{"formula": "BaTeSe", "sg": "Cc, No. 9", "xc": "ML-r²SCAN+rVV10", "remark": "without LO-TO splitting", "highest Γ-point phonon frequency [cm^-1]": 180}
{"formula": "Zr–H glass (71 at.% Zr and 29 at.% H, mass density 2.296 g cm⁻³)", "xc": "ML-r²SCAN+rVV10", "remark": "a learned potential made the glass", "Young's modulus (Y) [GPa]": 90}
{"formula": "PdMg2(CO4)2", "sg": "P-1, No. 2", "case": "T = 300 K", "xc": "ML-DFT (r2SCAN)", "isotopically pure lattice thermal conductivity [W m⁻¹ K⁻¹]": 12.4}
{"formula": "Ca2NbMoO6", "sg": "Cc, No. 9", "xc": "ML-r²SCAN+U", "effective hole mass [m₀]": 5.4}